# Surrogate-model predictions for materials that may not exist

amorphous Ge0.34Al0.31B0.27Si0.08Ox
functional: ML-r2SCAN+rVV10
remark: a learned potential made the glass
density ρ: 3.03 g/cm^3

amorphous Ca64Zr25La11
functional: ML-DFT (r2SCAN)
remark: a learned potential made the glass
density ρ: 2.74 g/cm^3

amorphous Ti–Si–Sb–Se (6 at.% Ti, 15 at.% Si, 9 at.% Sb and 70 at.% Se)
functional: ML-r2SCAN+rVV10
remark: a learned potential made the glass
density ρ: 4.03 g/cm^3

amorphous Al0.48B0.29Zr0.23Ox
functional: ML-r2SCAN+rVV10
remark: a learned potential made the glass
density ρ: 3.53 g/cm^3

amorphous Si-La-Al-O-N (cation ratio Si:La:Al = 66:24:10, N/(N+O) = 0.56)
functional: ML-r2SCAN+rVV10
remark: a learned potential made the glass
density ρ: 3.99 g/cm^3

amorphous Fe32Pd22P34B12
functional: ML-DFT (r2SCAN)
remark: a learned potential made the glass
density ρ: 6.68 g/cm^3

amorphous Zr-La-O-N (cation ratio Zr:La = 82:18, N/(N+O) = 0.25)
functional: ML-r2SCAN+rVV10
remark: a learned potential made the glass
density ρ: 5.67 g/cm^3

amorphous B0.65Hf0.18La0.13Si0.04Ox
functional: ML-r2SCAN+rVV10
remark: a learned potential made the glass
density ρ: 4.32 g/cm^3

amorphous Cu–N (48 at.% Cu and 52 at.% N)
functional: ML-DFT (r2SCAN)
remark: a learned potential made the glass
density ρ: 5.27 g/cm^3

amorphous Si61Cu27Zn12 oxide
functional: ML-r2SCAN+rVV10
remark: a learned potential made the glass
density ρ: 3.08 g/cm^3

amorphous Ga0.46Sn0.42Si0.12Ox
functional: ML-r2SCAN+rVV10
remark: a learned potential made the glass
density ρ: 5.53 g/cm^3

amorphous Y0.69Te0.31Ox
functional: ML-r2SCAN+rVV10
remark: a learned potential made the glass
density ρ: 5.33 g/cm^3

amorphous Mo61B39 oxynitride with 15% N
functional: ML-r2SCAN+rVV10
remark: a learned potential made the glass
density ρ: 4.20 g/cm^3

amorphous Hf-Zr-O-N (cation ratio Hf:Zr = 80:20, N/(N+O) = 0.81)
functional: ML-r2SCAN+rVV10
remark: a learned potential made the glass
density ρ: 9.38 g/cm^3

amorphous Hf70Ca30 oxide
functional: ML-r2SCAN+rVV10
remark: a learned potential made the glass
density ρ: 7.67 g/cm^3

amorphous P75Al25 oxide
functional: ML-r2SCAN+rVV10
remark: a learned potential made the glass
density ρ: 2.46 g/cm^3

amorphous Mo–Ta–C (9 at.% Mo, 8 at.% Ta and 83 at.% C)
functional: ML-DFT (r2SCAN)
remark: a learned potential made the glass
density ρ: 6.73 g/cm^3

amorphous Zr0.47Y0.22In0.19Nb0.12Ox
functional: ML-r2SCAN+rVV10
remark: a learned potential made the glass
density ρ: 5.60 g/cm^3

amorphous Au81Co19 oxide
functional: ML-r2SCAN+rVV10
remark: a learned potential made the glass
density ρ: 9.07 g/cm^3

amorphous Ge43Se42Ga15
functional: ML-r2SCAN+rVV10
remark: a learned potential made the glass
density ρ: 4.93 g/cm^3

amorphous Ga–W–Se (43 at.% Ga, 7 at.% W and 50 at.% Se)
functional: ML-r2SCAN+rVV10
remark: a learned potential made the glass
density ρ: 5.42 g/cm^3

amorphous Zr0.32Hf0.31Sc0.25Al0.12Ox
functional: ML-r2SCAN+rVV10
remark: a learned potential made the glass
density ρ: 6.24 g/cm^3

amorphous Zr0.45Bi0.44Y0.11Ox
functional: ML-r2SCAN+rVV10
remark: a learned potential made the glass
density ρ: 6.91 g/cm^3

amorphous Co–Fe–P (65 at.% Co, 3 at.% Fe and 32 at.% P)
functional: ML-DFT (r2SCAN)
remark: a learned potential made the glass
density ρ: 7.55 g/cm^3

amorphous Ga16Te71As13
functional: ML-r2SCAN+rVV10
remark: a learned potential made the glass
density ρ: 5.45 g/cm^3

amorphous Ni–Zr–Ti (61 at.% Ni, 26 at.% Zr and 13 at.% Ti)
functional: ML-DFT (r2SCAN)
remark: a learned potential made the glass
density ρ: 7.67 g/cm^3

amorphous NbGeMgOx (Nb:Ge:Mg = 77:15:8)
functional: ML-r2SCAN+rVV10
remark: a learned potential made the glass
density ρ: 4.16 g/cm^3

amorphous As40Se44Nb16
functional: ML-r2SCAN+rVV10
remark: a learned potential made the glass
density ρ: 4.70 g/cm^3

amorphous Ge–Te–Se–S (20 at.% Ge, 12 at.% Te, 33 at.% Se and 35 at.% S)
functional: ML-r2SCAN+rVV10
remark: a learned potential made the glass
density ρ: 3.70 g/cm^3

amorphous Si49Hf46Al5 oxide
functional: ML-r2SCAN+rVV10
remark: a learned potential made the glass
density ρ: 5.34 g/cm^3

amorphous Ca–Co–Ba (74 at.% Ca, 18 at.% Co and 8 at.% Ba)
functional: ML-DFT (r2SCAN)
remark: a learned potential made the glass
density ρ: 2.31 g/cm^3

amorphous Hf37Zr27Al28Sc8 oxide
functional: ML-r2SCAN+rVV10
remark: a learned potential made the glass
density ρ: 6.49 g/cm^3